# Learned estimates of DFT results for possibly hypothetical materials (not calculations)

We ran ML-r²SCAN+rVV10 on RbTlGaAlS4 (space group C2/c) and found that its average lattice thermal conductivity κL at 300 K without isotope scattering (Boltzmann transport equation, r2SCAN) is 0.56 W/mK.